Estimates, from a fitted model

Columns: ML-estimated energy of formation [eV per atom]; ML-estimated shear modulus [GPa]; ML-estimated thermal conductivity [W/mK]
Ir0.66Cu0.34O2 is -0.78, 68, 13.9
FeI₃ is -0.30, 7.8, 1.11
GdFe₂O₄ is -2.39, 53, 3.65
KP3 is -0.31, 9.0, 2.57
Ti₀.₉₉Al₀.₀₁O₂ is -3.27, 101, 7.3
Tl₂Se₃ (No. 9) is -0.24, 8.5, 0.51
Sr₉I₂O₈F₁₆ is -3.15, 29.5, 1.00
NaCu₀.₅₃Sn₁.₄₇O₄ is -1.79, 51, 4.04
Cs2PdBr4 is -1.44, 5.1, 0.79
Bi₀.₂₆Sb₁.₇₄S₃ (No. 166) is -0.28, 17.8, 0.85
Sc₂Rh is -0.73, 17.1, 14.7
Cr₄Sn (No. 194) is 0.07, 74, 6.2
HfAl₁.₄Si₁.₆ is -0.49, 78, 30.5
Zn0.9768Cd0.0302Te0.945Sb0.049 is -0.57, 22.8, 5.3
La3B22 is -0.49, 144, 100
Sm₂Ca is -0.03, 13.8, 12.9
Na₃BiO₃ is -1.56, 22.4, 1.79
FSe₂ is -0.67, 10.7, 1.74
LuGe₂ is -0.62, 47.0, 18.2
CuO3 is -0.17, 25.3, 8.4
Dy₂Be₂Ge₃O₁₁ is -2.80, 69, 4.00
RhBi₃ is -0.16, 23.2, 6.2
Mn₃C₂ is -0.11, 125, 13.4
CaCd is -0.35, 20.3, 69